glassy S-Si (11 at.% Si, balance S); ML-r2SCAN with HSE06's shift (remark: a learned potential made the glass; this method failed a lab check); predicted optical band gap (Tauc) 2.56 eV
glassy Se-Si-Te (8 at.% Si and 6 at.% Te, balance Se); ML-r2SCAN with HSE06's shift (remark: a learned potential made the glass; this method failed a lab check); predicted optical band gap (Tauc) 1.39 eV
glassy Ge-Te-Se (33 at.% Te and 22 at.% Se, balance Ge); ML-r2SCAN with HSE06's shift (remark: a learned potential made the glass; this method failed a lab check); predicted optical band gap (Tauc) 0.54 eV
glassy silicon zinc lutetium oxide (Si$_{0.61}$Zn$_{0.23}$Lu$_{0.16}$O$_{1.69}$); ML-r2SCAN with HSE06's shift (remark: a learned potential made the glass; this method failed a lab check); predicted optical band gap (Tauc) 5.10 eV
amorphous B75Ca18Al7 oxide; ML-r2SCAN with HSE06's shift (remark: a learned potential made the glass; this method failed a lab check); predicted optical band gap (Tauc) 7.16 eV
glassy Te-Al-Se-Sn (30 at.% Al, 22 at.% Se and 9 at.% Sn, balance Te); ML-r2SCAN with HSE06's shift (remark: a learned potential made the glass; this method failed a lab check); predicted optical band gap (Tauc) 1.30 eV
glassy P-Sb-Te (32 at.% Sb and 23 at.% Te, balance P); ML-r2SCAN with HSE06's shift (remark: a learned potential made the glass; this method failed a lab check); predicted optical band gap (Tauc) 0.45 eV
glassy Si$_{34.2}$Hf$_{7.5}$O$_{8.2}$N$_{50.1}$; ML-r2SCAN with HSE06's shift (remark: a learned potential made the glass; this method failed a lab check); predicted optical band gap (Tauc) 3.81 eV
amorphous Hf80Sr11Ti9 oxide; ML-r2SCAN with HSE06's shift (remark: a learned potential made the glass; this method failed a lab check); predicted optical band gap (Tauc) 4.53 eV
glassy boron silicon lead germanium oxide (B$_{0.51}$Si$_{0.27}$Pb$_{0.14}$Ge$_{0.08}$O$_{1.605}$); ML-r2SCAN with HSE06's shift (remark: a learned potential made the glass; this method failed a lab check); predicted optical band gap (Tauc) 5.48 eV
amorphous As22Ge11Te21Se46; ML-r2SCAN with HSE06's shift (remark: a learned potential made the glass; this method failed a lab check); predicted optical band gap (Tauc) 1.21 eV
amorphous Si61Ge39 oxynitride with 47% N; ML-r2SCAN with HSE06's shift (remark: a learned potential made the glass; this method failed a lab check); predicted optical band gap (Tauc) 4.18 eV
glassy indium gallium silicon oxide (In$_{0.5}$Ga$_{0.27}$Si$_{0.23}$O$_{1.615}$); ML-r2SCAN with HSE06's shift (remark: a learned potential made the glass; this method failed a lab check); predicted optical band gap (Tauc) 2.99 eV
glassy Te-Sn (8 at.% Sn, balance Te); ML-r2SCAN with HSE06's shift (remark: a learned potential made the glass; this method failed a lab check); predicted optical band gap (Tauc) 0.32 eV
glassy zirconium lanthanum hafnium oxide (Zr$_{0.5}$La$_{0.38}$Hf$_{0.12}$O$_{1.81}$); ML-r2SCAN with HSE06's shift (remark: a learned potential made the glass; this method failed a lab check); predicted optical band gap (Tauc) 5.23 eV
amorphous Si39Hf39La22 oxide; ML-r2SCAN with HSE06's shift (remark: a learned potential made the glass; this method failed a lab check); predicted optical band gap (Tauc) 6.01 eV